Estimates, from a fitted model

# ML-estimated incompressibility [GPa]; ML-estimated thermal conductivity [W/(m K)]
NaCo4C12 | 120 21
SnTe2 | 29 1.7
Al2FeSn3S10 | 38 1.5
Nd0.15Eu0.85Ga2Te4 | 28 1.0
N3Ga0.95Mo0.05 | 43 8
CN3 | 12 7.8
Sc4V3 | 80 4.2
Zr2CO [P63/mmc] | 220 34
Zn2PCl | 46 3.0
CoBr | 23 3.0
PrN4 | 73 5.1
Ni4Bi9.97Al2.03 | 57 10
BrCl5 | 6.7 1.0
hafnium diphosphate | 100 6.8
rhodium bromide | 24 2.0
FeBiS | 70 3.2
Gd2Sb4Ir2Se3S10 | 49 1.1
NaY2 | 28 11
Na8SbSn2 | 20 0.9
Fe2O2(SeO3) | 90 4.0
NbWO4 [Cmmm] | 230 5.2
Mo3Sb6.24Te0.76 | 110 3.6
Rb3N | 10 1.3
Ge0.8Sn0.2W6S8 | 80 2.8